A fitted model's guesses for materials that may not exist

At the ML-r²SCAN level, Ca<sub>2</sub>O<sub>5</sub>Sc<sub>2</sub> in Pnma shows an estimated band gap of 3.88 eV.
At the ML-HSE level, Ho<sub>9</sub>NaO<sub>26</sub>Si<sub>6</sub> in P-1 shows an electronic permittivity of 3.19.
At the ML-r²SCAN level, amorphous Si50Sr32Al18 oxide (remark: a learned potential made the glass) shows a static dielectric constant of 7.8.
According to ML-r²SCAN, the (110) surface of Pu6Zr3Se in Cmc21 has a surface energy of 1.14 J/m2.
At the ML-r2SCAN+rVV10 level, amorphous Ge69Sb15Te16 (remark: a learned potential made the glass) shows a formation energy of 0.17 eV/atom.
At the ML-r2SCAN+rVV10 level, the AlP<sub>2</sub>Rb<sub>3</sub> (001) surface in C2/c (from the bulk band edges) shows an ionization energy of 2.05 eV.
According to ML-r2SCAN with HSE06 band edges, the HfNi<sub>2</sub>Ga/AlGaAs<sub>2</sub> (110) metal-semiconductor junction (remark: this method failed a lab check) has an electron barrier of 0.81 eV.
According to ML-r²SCAN, nickel germanate in I4<sub>1</sub>/amd (remark: without LO-TO splitting) has a highest zone-center phonon frequency of 762 cm-1.
At the ML-r2SCAN+rVV10 level, the Cs<sub>6</sub>Sb<sub>3</sub>Sc (20-1) surface in P2<sub>1</sub>/m (from the bulk band edges) shows an ionization energy of 1.98 eV.
According to ML-r²SCAN, AgH<sub>5</sub>C<sub>2</sub>N<sub>2</sub>O<sub>5</sub> in P-1 has a static dielectric constant of 5.77.
According to ML-r²SCAN, ZrSi on InAlAs2(001) has an interface energy of 0.59 J/m².
At the ML model of the study of adsorption in HSE06 (starting from r2SCAN's structures) level, the neodymium(III) selenide (01-12) surface in R-3c shows an adsorption energy of OH by HSE06 of 0.70 eV.
According to ML-r2SCAN+rVV10, amorphous Bi42Co42Ir16 oxide (remark: a learned potential made the glass) has a density of 7.91 g/cm³.
At the ML-r2SCAN+rVV10 level, Ag<sub>2</sub>SeO<sub>4</sub> (011) [Fddd] on Li<sub>2</sub>O (111) [Fm-3m] (remark: this method failed a lab check) shows a work of separation of 0.92 J/m².
According to an ML model of a learned potential, amorphous Ge28Si72 has a density of 4.11 g/cm³.
According to ML-r2SCAN+rVV10, SiO<sub>2</sub> (101) [P4<sub>1</sub>2<sub>1</sub>2] on BeTe (100) [F-43m] (remark: this method failed a lab check) has a work of separation of 1.88 J/m².